Estimates, from a fitted model

ML-estimated band gap energy [electronvolts]
Tl$_{2}$Te$_{0.97}$Sn$_{0.03}$I$_{6}$ | 1.43
CsPbBr$_{2.58}$Cl$_{0.42}$ | 2.43
Sn$_{0.93}$Cd$_{0.07}$O$_{2}$ | 3.82
AlTeF$_{7}$ | 6.04
cubic Er$_{2}$PtSe$_{4}$ (Fd$\bar{3}$m) | 0.89
Zn$_{3}$WO$_{6}$ | 3.44
Ga$_{3}$GeAg$_{3}$Te$_{8}$ | 0.83
indium arsenate | 4.04
Dy4Au3Se4 | 0.95
trigonal Bi$_{0.05}$Sc$_{0.95}$CuS$_{2}$ (P3m1) | 1.70
Mn$_{2}$ZnSnO$_{4}$ | 2.28
SrHgSiS$_{4}$ | 3.23
Sr$_{2}$GeRuS$_{6}$ | 1.51
Ag$_{2}$CsS$_{6}$Se$_{0.06}$Te$_{0.94}$ | 2.04
Gd$_{1.9}$Dy$_{0.1}$SnS$_{5}$ | 1.54
SrZn(CO$_{3}$)$_{2}$ | 5.78
Sb2Se2.49S0.51 | 1.19
BaLi2SiSe4 | 3.21
Sr3Se3O8F | 4.50
Na₂MnH₉ | 3.38
Rb$_{2}$Zn$_{0.15}$V$_{0.85}$CuS$_{4}$ | 1.77
CaY$_{0.12}$La$_{1.88}$O$_{4}$ | 5.23
Cs$_{0.98}$Rb$_{0.02}$Cl | 8.11
CsGeB$_{6}$ | 2.16
Gd$_{3}$Fe$_{2}$Cu$_{6}$Rh$_{3}$S$_{17}$ | 0.68
Cd0.99Ni0.01S (P63mc) | 2.46
Ca$_{6}$Ru$_{4}$Cl$_{2}$O$_{21}$ | 1.25
CsNaHgS2 | 2.60
K$_{4}$Cs$_{3}$Se$_{14}$ | 1.77
La(CuS)$_{3}$ | 1.64
N$_{1.7}$P$_{0.3}$ | 4.51
Ge0.04Sn0.96S | 1.14